Estimates from a network trained on simulations for possibly hypothetical materials (not calculations).

| Formula | Symmetry | Case | Theory | Lattice thermal conductivity at a crystallite size of 100 nm [W/m-K] |
|---|---|---|---|---|
| CsRbCd2Sn2S4 | I212121 | at 300 K | ML-r2SCAN+rVV10 | 0.45 |
| AgSnO(PO4) | P-1 | at 300 K | ML-DFT (r2SCAN) | 1.67 |
| Cs₂Se₃Sn₂ | P2₁3 | at 300 K | ML-DFT (r2SCAN) | 0.330 |
| CsInF₄·2H₂O | C2/c | at 300 K | ML-DFT (r2SCAN) | 0.96 |